Source of all values: a machine-learned model estimating the named method's output, not calculations or measurements. Some random noise has been added.

In the surrogate r2SCAN description of the La(001)/B-ended TiB2(0001) (aluminium diboride structure) interface with an amount of B equivalent to 1.00 ML (remark: not checked against measurements), the work of separation after relaxation is 2.9 J/m².
Estimated impurity-modified work of separation for an interface holding Al at a dose of 4.5e14 cm^-2 between Ir(001) and baddeleyite-type ZrO2(-111) (remark: not checked against measurements) (surrogate r2SCAN): 1.1 J/m².
Surrogate r2SCAN+rVV10 | NiAl(110) on molybdenum disilicide-type WSi2(001) with 0.14 ML of N between them (remark: this method has passed no lab check, and failed one on pairs that react) | relaxed separation work (lower of the values for leaving the impurity on the film or on the substrate) | 2.8 J/m2
Next is the Rh(001)/Sc2O3(110) (bixbyite structure) interface with 0.56 ML of Cl (remark: this method failed a lab check: a work of adhesion's change between two substrates), where surrogate r2SCAN+rVV10 puts the relaxed film-substrate work of separation at 0.6 J/m2.
[surrogate r2SCAN] The separation energy per unit area (after relaxation, impurity kept on the side that minimizes the energy) for the Al(111)/calcium hexaboride-type LaB6(111) interface after the addition of F impurities at 9.0e14 cm⁻² (remark: not checked against measurements) is 0.2 J/m².
Based on surrogate r2SCAN+rVV10, the work of separation for a film of V(110) on MgAl2O4(001) (spinel structure) with S at an areal density of 7.7 nm^-2 at the interface (remark: this method failed a lab check: a work of adhesion's change between two substrates) is estimated at about 0.5 J/m².
The surrogate r2SCAN value of the work of adhesion (energy per area to part the interface into relaxed surfaces, leaving the impurity where the energy is lower) for Pt(111) in contact with CaF2(111) (fluorite structure) across an interface containing 1.0e15 atoms/cm² of Al (remark: not checked against measurements) is 0.1 J/m².
Surrogate r2SCAN+rVV10 | Ag(001) deposited over 1/3 ML of S on polar orthorhombic hafnia-type HfO2(210) (remark: this method failed a lab check: a work of adhesion's change between two substrates) | relaxed work of separation (cost per unit area of detaching the film, with the impurity on the more favourable face) | about 0.60 J/m²
Note on Sr(001) deposited over 12.9 atoms of B per square nanometre on YSi(010) (CrB structure) (remark: this method has passed no lab check, and failed one on pairs that react): relaxed work of separation (cost per unit area of detaching the film, with the impurity on the more favourable face) with surrogate r2SCAN+rVV10 is 1.46 J/m².
In the surrogate r2SCAN description of Nb(110) on SrO-ended cubic perovskite-type SrTiO3(001) with 7.2 B atoms per square nanometre between them (remark: not checked against measurements), the relaxed work of separation (cost per unit area of detaching the film, with the impurity on the more favourable face) is 1.53 J/m2.
Density functional theory with surrogate r2SCAN puts the interfacial work of separation for the interface between RuAl(110) and ZrO2(111) (baddeleyite structure) containing P at a dose of 4.0e14 cm^-2 (remark: not checked against measurements) at 0.1 J/m².
The predicted relaxed interfacial work of separation for Ru(0001) in contact with rhombohedral perovskite-type LaAlO3(10-10) across an interface containing S at an areal density of 7.9 nm^-2 (remark: this method failed a lab check: a work of adhesion's change between two substrates), using surrogate r2SCAN+rVV10, is about 0.6 J/m2.
The work of separation (relaxed separated slabs minus the joined interface, per unit area, with the impurity on its preferred side) that surrogate r2SCAN assigns to the Re(0001)/TaN-ended ε-TaN-type TaN(11-21) interface after the addition of 1.2e15 C atoms per square centimetre (remark: not checked against measurements) is about 3.31 J/m².
With exchange and correlation described by surrogate r2SCAN+rVV10, the relaxed work of separation (cost per unit area of detaching the film, with the impurity on the more favourable face) for Ni(111) bonded to rutile-type IrO2(110) with S at 0.60 monolayer coverage in between (remark: this method has passed no lab check, and failed one on pairs that react) is 1.24 J/m2.
The table lists the surrogate r2SCAN+rVV10 impurity-modified work of separation for an interface holding 11.2 H atoms per square nanometre between Sr(111) and ζ-Fe2N-type V2C(111) (remark: this method has passed no lab check, and failed one on pairs that react) as 1.9 J/m2.
Within surrogate r2SCAN, the work of separation after relaxation for an overlayer of Pd(111) on B-type pentoxide-type Nb2O5(111) with Mg impurities at 5.0e14 cm⁻² at the buried interface (remark: not checked against measurements) comes to about 1.7 J/m2.
